{"formula": "GaAs0.375Sb0.625/MgS0.9375Se0.0625 on InP(001)", "xc": "ML-HSE06 + SOC", "remark": "this method failed a lab check", "electron barrier from the first layer into the second [eV]": 0.56}
{"formula": "junction between ZnCdSe (Zn content 56.25%) and ZnCdSe (Zn content 43.75%), coherently strained to (001)-oriented ZnTe", "xc": "ML-HSE06 + SOC", "remark": "this method failed a lab check", "electron barrier from the first layer into the second [eV]": -0.07}
{"formula": "junction between In0.625Al0.375As0.9375P0.0625 and In0.625Al0.375As0.75P0.25, coherently strained to (001)-oriented In0.875Al0.125As", "xc": "ML-HSE06 + SOC", "remark": "this method failed a lab check", "electron barrier from the first layer into the second [eV]": 0.09}
{"formula": "junction between AlSb and InGaAs (In content 81.25%), coherently strained to (001)-oriented InSb", "xc": "ML-HSE06 + SOC", "remark": "this method failed a lab check", "electron barrier from the first layer into the second [eV]": -1.45}
{"formula": "junction between AlAsSb (Sb content 50%) and GaAsSb (Sb content 31.25%), coherently strained to (001)-oriented GaAs", "xc": "ML-HSE06 + SOC", "remark": "this method failed a lab check", "electron barrier from the first layer into the second [eV]": 0.06}
{"formula": "junction between InGaAs (In content 68.75%) and In0.625Al0.25Ga0.125As, coherently strained to (001)-oriented InAs", "xc": "ML-HSE06 + SOC", "remark": "this method failed a lab check", "electron barrier from the first layer into the second [eV]": 0.30}
{"formula": "junction between InAs and In0.25Ga0.75As0.25Sb0.75, coherently strained to (001)-oriented GaSb", "xc": "ML-HSE06 + SOC", "remark": "this method failed a lab check", "electron barrier from the first layer into the second [eV]": 0.54}
{"formula": "junction between Cd0.5Mg0.5S0.9375Te0.0625 and GaPSb (Sb content 50%), coherently strained to (001)-oriented Ge", "xc": "ML-HSE06 + SOC", "remark": "this method failed a lab check", "electron barrier from the first layer into the second [eV]": 0.46}
{"formula": "junction between Hg0.3125Zn0.625Cd0.0625S0.625Se0.375 and AlAsP (P content 31.25%), coherently strained to (001)-oriented GaAs", "xc": "ML-HSE06 + SOC", "remark": "this method failed a lab check", "electron barrier from the first layer into the second [eV]": 0.65}
{"formula": "junction between Zn0.375Mg0.625Se0.375Te0.625 and AlAsSb (Sb content 81.25%), coherently strained to (001)-oriented InAs", "xc": "ML-HSE06 + SOC", "remark": "this method failed a lab check", "electron barrier from the first layer into the second [eV]": 0.11}
{"formula": "junction between GaAsP (P content 50%) and InGaP (In content 56.25%), coherently strained to (001)-oriented GaAs", "xc": "ML-HSE06 + SOC", "remark": "this method failed a lab check", "electron barrier from the first layer into the second [eV]": -0.16}
{"formula": "CdS0.625Te0.375/Hg0.5Cd0.375Mg0.125S0.5625Te0.4375 on InP(001)", "xc": "ML-HSE06 + SOC", "remark": "this method failed a lab check", "electron barrier from the first layer into the second [eV]": -0.42}
{"formula": "junction between AlAsP (P content 68.75%) and GaAsSb (Sb content 43.75%), coherently strained to (001)-oriented GaP", "xc": "ML-HSE06 + SOC", "remark": "this method failed a lab check", "electron barrier from the first layer into the second [eV]": 0.34}
{"formula": "junction between ZnSSe (Se content 87.5%) and InAlP (In content 12.5%), coherently strained to (001)-oriented ZnSe", "xc": "ML-HSE06 + SOC", "remark": "this method failed a lab check", "electron barrier from the first layer into the second [eV]": -0.19}
{"formula": "AlAs0.3125Sb0.6875/In0.1875Al0.8125As0.25Sb0.75 on GaAs(110)", "xc": "ML-HSE06 + SOC", "remark": "this method failed a lab check", "electron barrier from the first layer into the second [eV]": 0.02}
{"formula": "junction between In0.125Al0.875As0.9375P0.0625 and In0.4375Ga0.5625As0.8125P0.125Sb0.0625, coherently strained to (001)-oriented GaAs", "xc": "ML-HSE06 + SOC", "remark": "this method failed a lab check", "electron barrier from the first layer into the second [eV]": -0.43}
{"formula": "junction between In0.375Ga0.625As0.875Sb0.125 and InP, coherently strained to (001)-oriented In0.25Al0.75As", "xc": "ML-HSE06 + SOC", "remark": "this method failed a lab check", "electron barrier from the first layer into the second [eV]": 0.22}
{"formula": "In0.3125Al0.6875As0.6875P0.3125/Ge on GaAs(001)", "xc": "ML-HSE06 + SOC", "remark": "this method failed a lab check", "electron barrier from the first layer into the second [eV]": -0.13}
{"formula": "junction between InAlSb (In content 81.25%) and InSb, coherently strained to (001)-oriented GaSb", "xc": "ML-HSE06 + SOC", "remark": "this method failed a lab check", "electron barrier from the first layer into the second [eV]": -0.21}
{"formula": "junction between GaSb and In0.625Ga0.375As0.8125Sb0.1875, coherently strained to (001)-oriented InAs", "xc": "ML-HSE06 + SOC", "remark": "this method failed a lab check", "electron barrier from the first layer into the second [eV]": -0.82}
{"formula": "junction between ZnCdSe (Zn content 43.75%) and Al0.375Ga0.625As0.625Sb0.375, coherently strained to (001)-oriented InP", "xc": "ML-HSE06 + SOC", "remark": "this method failed a lab check", "electron barrier from the first layer into the second [eV]": 0.60}
{"formula": "GaAs0.5625Sb0.4375/In0.3125Al0.6875P on GaP0.5625Sb0.4375(001)", "xc": "ML-HSE06 + SOC", "remark": "this method failed a lab check", "electron barrier from the first layer into the second [eV]": -0.10}
{"formula": "junction between In0.4375Ga0.5625As0.1875P0.8125 and In0.1875Al0.0625Ga0.75As0.25P0.75, coherently strained to (110)-oriented Al0.25Ga0.75P", "xc": "ML-HSE06 + SOC", "remark": "this method failed a lab check", "electron barrier from the first layer into the second [eV]": 0.16}
{"formula": "GaAs0.25P0.75/GaAs on GaAs(001)", "xc": "ML-HSE06 + SOC", "remark": "this method failed a lab check", "electron barrier from the first layer into the second [eV]": -0.14}
{"formula": "junction between In0.25Ga0.75As0.4375P0.5625 and In0.1875Al0.4375Ga0.375P, coherently strained to (001)-oriented GaAs", "xc": "ML-HSE06 + SOC", "remark": "this method failed a lab check", "electron barrier from the first layer into the second [eV]": -0.05}
{"formula": "Cd0.0625Mg0.9375S/Si0.3125Ge0.65625Sn0.03125 on GaAs(110)", "xc": "ML-HSE06 + SOC", "remark": "this method failed a lab check", "electron barrier from the first layer into the second [eV]": -0.42}
{"formula": "junction between MgSTe (Te content 6.25%) and Hg0.5Zn0.375Mg0.125S, coherently strained to (001)-oriented GaAs", "xc": "ML-HSE06 + SOC", "remark": "this method failed a lab check", "electron barrier from the first layer into the second [eV]": -1.55}
{"formula": "GaN/Ga0.3125Al0.6875Sb on AlN(0001)", "xc": "ML-HSE06 + SOC", "remark": "this method failed a lab check", "electron barrier from the first layer into the second [eV]": -0.26}
{"formula": "junction between Al0.0625Ga0.9375As0.125Sb0.875 and ZnCdS (Zn content 68.75%), coherently strained to (001)-oriented GaSb", "xc": "ML-HSE06 + SOC", "remark": "this method failed a lab check", "electron barrier from the first layer into the second [eV]": -0.33}
{"formula": "junction between GaAs and Al0.25Ga0.75As0.5625Sb0.4375, coherently strained to (110)-oriented GaAs", "xc": "ML-HSE06 + SOC", "remark": "this method failed a lab check", "electron barrier from the first layer into the second [eV]": 0.16}
{"formula": "In0.5625Al0.1875Ga0.25As/InP0.5625Sb0.4375 on InP(001)", "xc": "ML-HSE06 + SOC", "remark": "this method failed a lab check", "electron barrier from the first layer into the second [eV]": 0.18}
{"formula": "junction between InAsP (P content 12.5%) and Al0.5Ga0.5As0.25Sb0.75, coherently strained to (110)-oriented InP", "xc": "ML-HSE06 + SOC", "remark": "this method failed a lab check", "electron barrier from the first layer into the second [eV]": 0.91}